Neural-network predictions for materials that may not exist

| formula | theory | valence band step from the substrate to the film [eV] |
|---|---|---|
| P-3m1 HfS2(0001) on R-3c Al2O3(0001), fit 2 | ML-r²SCAN+rVV10 with HSE06 band edges | 0.2 |
| SnO(001)/Zn3Mo2O9(001) heterojunction | ML-r²SCAN+rVV10 with HSE06 band edges | 2.6 |